Surrogate-model predictions

α-Al2O3, C-on-Al substitution paired with the Be_Al substitutional defect at nearest-neighbour distance / surrogate HSE06 (remark: shallow levels aren't counted) / thermodynamic -1/-2 level above the valence band: 5.3 eV
SiC, In_C–V_C pair carrying total charge -2, 4H / estimated r2SCAN / kinetic barrier to long-range diffusion: 4.67 eV